Estimated by a model fitted to DFT

4H SiC (0001)A deposited on orthorhombic RuAs2 (010)
functional: surrogate r2SCAN+rVV10
separation work: 3.05 J/m^2

ferroelectric orthorhombic ZrO2 (110) deposited on tetragonal AlInP2 (100) [zincblende (110)]
functional: surrogate r2SCAN+rVV10
separation work: 1.74 J/m^2

hexagonal Zn (0001) deposited on orthorhombic InBr (010)
functional: surrogate r2SCAN+rVV10
remark: this method failed a lab check: work of separation
separation work: 0.51 J/m^2

cubic Nb3Sn (110) deposited on orthorhombic Si2N2O (110)
functional: surrogate r2SCAN+rVV10
remark: this method failed a lab check: work of separation
separation work: 2.73 J/m^2

monoclinic Pt3Si (11-1) deposited on orthorhombic BaGeO3 (001)
functional: surrogate r2SCAN+rVV10
remark: this method failed a lab check: work of separation
separation work: 1.29 J/m^2

tetragonal HfSiS (001) deposited on orthorhombic CsCuO (010)
functional: surrogate r2SCAN+rVV10
remark: this method failed a lab check: work of separation
separation work: 0.32 J/m^2

P63/mmc InSe(0001) on Pmmn CrSBr(001)
functional: surrogate r2SCAN+rVV10
separation work: 0.2 J/m^2

Fm-3m Pt(111) on Pnnm OsAs2(010)
functional: surrogate r2SCAN+rVV10
remark: this method failed a lab check: work of separation
separation work: 2.99 J/m^2

cubic V3Si (100) deposited on hexagonal MoC (10-10)
functional: surrogate r2SCAN+rVV10
separation work: 5.18 J/m^2

cubic Nb3Pt (110) deposited on antiperovskite Sr3BiN (110)
functional: surrogate r2SCAN+rVV10
remark: this method failed a lab check: work of separation
separation work: 2.8 J/m^2

PbFCl-type LaSF (001) deposited on cubic AgCl (100)
functional: surrogate r2SCAN+rVV10
separation work: 0.88 J/m^2

cubic SrHg (100) deposited on B2 HoRh (110)
functional: surrogate r2SCAN+rVV10
separation work: 1.83 J/m^2